Neural-network predictions

According to ML-r²SCAN, the (102) surface of Cd3BeTe4 (I-42m) has an ionization potential of 5.55 eV.
According to ML-r²SCAN+rVV10, Cu3Au(111) deposited on NaCl(001) (rock salt structure) (remark: this method failed a lab check) has a work of separation of 0.40 J/m².